These calculated values have been blurred a little, so none is exact

Compound	Space group	Case	Functional	Remark	Result
ferroelectric orthorhombic HfO2	-	Sr substituting for Hf directly beside La at a site normally held by Hf	approximate HSE06	-	binding energy (positive if they attract) (La_Hf(-1) + Sr_Hf(0) → La_Hf–Sr_Hf(-1)) 0.58 eV
HfZrO4	Pc	lanthanum on the hafnium site paired with strontium in place of one hafnium atom, an ordered alloy	approximate HSE06	the host may rearrange around La_Hf–Sr_Hf(-1)	0/-1 charge-state transition energy above the VBM 0.67 eV
alpha-Al2O3	-	C atom occupying an Al site paired with a Ca_Al substitution	approximate HSE06	C_Al–Ca_Al(-4) has rearranged away from the named sites; the host may rearrange around C_Al–Ca_Al(-4); C_Al–Ca_Al(-4) may not be converged	distance of the -3/-4 level below the conduction band 1.04 eV